ML estimates for materials that may not exist

[ML-r2SCAN+rVV10] Cd3(PO4)2 (P21/c): ΔEf = -2.1 eV/atom